# Learned estimates of DFT results (not calculations)

When Ti₃Sb on a β-Ga₂O₃ (100) substrate is calculated with ML-r2SCAN with HSE06 band edges (remark: this method failed a lab check), the φBn is 0.01 eV.
When MgCrRhS₄ (Imma, orthorhombic) is calculated with ML-r²SCAN, the bulk modulus B0 is 95 GPa.
When a-Se₀.₄₂Te₀.₄₁Ge₀.₁₇ is calculated with ML-r2SCAN+rVV10 (remark: a learned potential made the glass), the density is 4.87 g/cm³.
When the (001) surface of Sr3IrO6 (C2/m) is calculated with ML-r²SCAN, the γ_surf is 0.99 J/m^2.
We ran ML-r²SCAN on In₉Sn₃Pd₂Rh₁₀ (C2/m, monoclinic) and found that its shear elastic modulus is 55 GPa.
When the (001) surface of Mo2Ta5N8 (P2/m) is calculated with an ML model of the study of adsorption in HSE06+D4 (starting from r2SCAN's structures), the E_ads of CO (HSE06+D4) is -1.56 eV.
When Ti₄AlIn₃S₁₂F₄ (P2, monoclinic) is calculated with ML-HSE06, the predicted Eg is 1.68 eV.
When a-Ge₀.₉₅Ti₀.₀₅Ox is calculated with ML-r²SCAN (remark: a learned potential made the glass), the predicted electronic band gap taking tail states into account is 3.81 eV.
We ran ML-r²SCAN on W₃Ga(110) (Pm-3m, cubic) and found that its γ_surf is 2.79 J/m^2.
We ran ML-r2SCAN with hybrid band edges, after melting in r2SCAN on amorphous TiS2 on GaN (remark: this method failed a lab check) and found that its conduction band discontinuity (barrier for electrons) is 0.60 eV.
When a-La₀.₆₂Y₀.₃₈Ox is calculated with ML-r2SCAN+rVV10 (remark: a learned potential made the glass), the density is 5.80 g/cm³.
When Mn₃RhAu₆ (C2/m, monoclinic) is calculated with ML-r²SCAN, the shear elastic modulus is 41.5 GPa.
We ran ML-r2SCAN+U on the (001) surface of RaMn(PO4)2 (C2/m) (from the bulk band edges) and found that its valence band maximum below the vacuum level is 4.21 eV.
We ran ML-r2SCAN with HSE06 band edges on sulfur-site phosphorus in CuPt₂S₄ (P2/m, monoclinic) (in the growth that favours it most) (remark: further charges may be stable) and found that its defect formation enthalpy with the Fermi energy at midgap is 1.32 eV.
When Ge₁₁SiN₁₆ (Pm, monoclinic) (at 300 K) is calculated with ML-r²SCAN, the kL (no isotope scattering) is 66 W/(m·K).
When Cs₃Rb₁₆Na₂₁Ga₈O₃₂ (Ibam, orthorhombic) is calculated with ML-r²SCAN, the mh* is 12.3 m_0.